Estimated by a model fitted to DFT

- potassium(110)/lithium carbonate (001) stack: ML-estimated r2SCAN+rVV10 (remark: this method failed a lab check: a work of adhesion's change between two substrates) work of separation 0.5 J/m²
- Fm-3m KF(100) on I4/mmm Ca4Bi2O(001): ML-estimated r2SCAN+rVV10 work of separation 0.46 J/m²
- tetragonal dimolybdenum nitride (100) on top of cubic gold(111): ML-estimated r2SCAN+rVV10 work of separation 2.58 J/m²
- cubic Nb$_3$Te(100) on top of orthorhombic bismuth vanadate (010): ML-estimated r2SCAN+rVV10 (remark: this method failed a lab check: work of separation) work of separation 2.49 J/m²
- R3m GeTe(11-20) on I4/mcm RbN3(112): ML-estimated r2SCAN+rVV10 work of separation 0.38 J/m²
- tungsten(110) [Pm$\bar{3}$n] on top of cubic Sr$_3$BiN(110): ML-estimated r2SCAN+rVV10 (remark: this method failed a lab check: work of separation) work of separation 2.46 J/m²
- rhenium(0001)/lanthanum indate (100) stack: ML-estimated r2SCAN+rVV10 (remark: this method failed a lab check: a work of adhesion's change between two substrates) work of separation 2.14 J/m²
- cubic beryllium selenide (110) on top of monoclinic Zn$_3$Mo$_2$O$_9$(001): ML-estimated r2SCAN+rVV10 work of separation 0.7 J/m²
- orthorhombic lead chloride (001) on top of silicon carbide (110) [F$\bar{4}$3m]: ML-estimated r2SCAN+rVV10 work of separation 0.88 J/m²
- cubic lithium iodide (100) on top of trigonal lanthanum oxyselenide (0001): ML-estimated r2SCAN+rVV10 work of separation 0.5 J/m²
- cubic PrHg(111) on top of orthorhombic RuAl$_2$(001): ML-estimated r2SCAN+rVV10 (remark: this method failed a lab check: work of separation) work of separation 2.34 J/m²
- rhombohedral bismuth(0001) on top of cubic ZrW$_2$(111): ML-estimated r2SCAN+rVV10 work of separation 2.84 J/m²
- cubic platinum(100) on top of hexagonal molybdenum phosphide (10$\bar{1}$0): ML-estimated r2SCAN+rVV10 work of separation 4.3 J/m²
- cubic rhodium(100) on top of tetragonal pentaniobium trisilicide (100): ML-estimated r2SCAN+rVV10 work of separation 5.34 J/m²
- cubic Ti$_3$InN(100) on top of tetragonal dimolybdenum boride (211): ML-estimated r2SCAN+rVV10 work of separation 4.14 J/m²
- Fm-3m Co(111) on Pnma BaBr2(001): ML-estimated r2SCAN+rVV10 (remark: this method failed a lab check: work of separation) work of separation 0.66 J/m²
- trigonal Sb$_2$Te(0001) on top of tetragonal tungsten trioxide (001): ML-estimated r2SCAN+rVV10 (remark: this method failed a lab check: work of separation) work of separation 0.35 J/m²
- orthorhombic platinum silicide (100) on top of cubic nickel monoaluminide (111): ML-estimated r2SCAN+rVV10 work of separation 3.9 J/m²
- vanadium(110)/Mo-terminated strontium molybdate(IV) (001) stack: ML-estimated r2SCAN+rVV10 (remark: this method has passed no lab check, and failed one on pairs that react) work of separation 3.87 J/m²
- tetragonal CsAuCl$_3$(112) on top of cubic gallium antimonide (110): ML-estimated r2SCAN+rVV10 work of separation 0.75 J/m²
- Fd-3m ScNi2(100) on Fd-3m Ge(111): ML-estimated r2SCAN+rVV10 (remark: this method failed a lab check: work of separation) work of separation 2.91 J/m²
- cubic thorium monotelluride (110) on top of rhombohedral KErTe$_2$(10$\bar{1}$4): ML-estimated r2SCAN+rVV10 (remark: this method failed a lab check: work of separation) work of separation 0.86 J/m²
- orthorhombic YGe$_3$(010) on top of cubic platinum(111): ML-estimated r2SCAN+rVV10 work of separation 4 J/m²
- tetragonal barium hydride iodide (001) on top of orthorhombic Si$_2$CN$_4$(100): ML-estimated r2SCAN+rVV10 work of separation 0.29 J/m²